Machine-learning estimates, not calculations

alpha-Al2O3, single Si atom replacing O and one Ca atom in place of a host Al atom side by side / estimated HSE06 / binding energy (attraction positive) for Ca_Al(-1) + Si_O(+2) → Ca_Al–Si_O(+1) 2.09 eV
rock-salt MgO, Pd interstitial in the +1 charge state / ML-r2SCAN / diffusion barrier 0.57 eV
monoclinic HfO2, Na interstitial beside a Ti atom occupying a Hf site / estimated HSE06 / binding energy of the pair in charge state -1 1.12 eV
α-quartz SiO2, Cd atom occupying a Si site beside Ca replacing a Si atom / ML-HSE06 (remark: shallow levels aren't counted) / ε(-2/-3) − E_V 4.51 eV
TiO2 in I41/amd, interstitial Mn atom in charge state +1, anatase / surrogate r2SCAN / rate-limiting migration barrier 1.03 eV
4H-SiC, Sr on the C site paired with a C vacancy carrying total charge 0 / estimated HSE06 / hopping barrier for long-range diffusion 4.47 eV
NiSi2, vacancy-assisted O on Si sites (with V_Si), fluorite-type / estimated r2SCAN / diffusion barrier 1.56 eV
InGaZnO4 in P2/m, B atom occupying a Ga site beside a B_Ga substitution, an ordered alloy / surrogate HSE06 / pair binding energy (B_Ga(0) + B_Ga(+1) → B_Ga–B_Ga(+1)) 0.49 eV